Values estimated by a neural network for possibly hypothetical materials:

| formula | space group | system | theory | remark | result |
|---|---|---|---|---|---|
| Ga7CoO12 | P-1 | (001) surface, from the bulk band edges | ML-HSE06 | - | valence band maximum below the vacuum level 8.38 eV |
| orthorhombic Al₂SrTe₂SeS | Imm2, no. 44 | neutral S-site vacancy (V_S), under sulfur-rich conditions | ML-r²SCAN | - | formation energy 3.50 eV |
| HfW₂/AlN(000-1) metal-semiconductor junction | - | - | ML-r2SCAN with HSE06 band edges | this method failed a lab check | n-type SBH 1.15 eV |
| TiZn₃/AlGaSb₂(110) metal-semiconductor junction | - | - | ML-r2SCAN with HSE06 band edges | this method failed a lab check | n-type SBH 0.43 eV |